Estimated by a model fitted to DFT

According to ML-HSE, the W-Te pair (W_Hf–Te_O) in orthorhombic HfO2 [Pca21] (remark: shallow levels aren't counted) has a (8+/6+) transition level above the valence band of 0.48 eV. According to surrogate HSE, the F-B pair (F_C–B_Si) in 4H-SiC [P63mc] (remark: shallow levels aren't counted) has a (+/0) donor level above the valence band of 1.9 eV. At the ML-estimated HSE level, the Sr-F pair (Sr_Al–F_O) in alpha-Al2O3 (remark: shallow levels aren't counted) shows a (+/0) donor level above the valence band of 0.78 eV.